Machine-learning estimates, not calculations

| crystal | symmetry | system | functional | remark | result |
|---|---|---|---|---|---|
| 2H-WS2 | P63/mmc | single P atom replacing S and a single C interstitial side by side | surrogate HSE06 | shallow levels aren't counted | energy of the +1/-1 transition below the conduction band bottom 0.24 eV |
| 4H-SiC | - | substitutional K on the Si site directly beside a single Mn interstitial | surrogate HSE06 | - | binding energy of the neutral pair 3.9 eV |
| β-Ga2O3 | - | Al on the Ga sublattice and one K atom in place of a host Ga atom on neighbouring sites | ML-predicted HSE06 | - | pair binding energy at total charge -2 0.11 eV |
| diamond | - | Si on C's site next to Sn on C's site | estimated HSE06 | - | neutral binding energy -3.18 eV |